Neural-network predictions for real and hypothetical materials:

1. trigonal Mn2STe3 in P-3m1, no. 164: ML-r²SCAN+rVV10 resistivity–mean free path product (ρλ) 25.6 ×10⁻¹⁶ Ω m²
2. orthorhombic Ba2SiZn3 in Fmmm, no. 69: ML-r2SCAN resistivity–mean free path product (ρλ) 35.7 ×10⁻¹⁶ Ω m²
3. tetragonal Al2Ti9Y in P4/mmm, no. 123: ML-r2SCAN resistivity–mean free path product (ρλ) 21.7 ×10⁻¹⁶ Ω m²
4. rhombohedral Ca3Pt2 in R-3, no. 148: ML-r2SCAN resistivity–mean free path product (ρλ) 34.1 ×10⁻¹⁶ Ω m²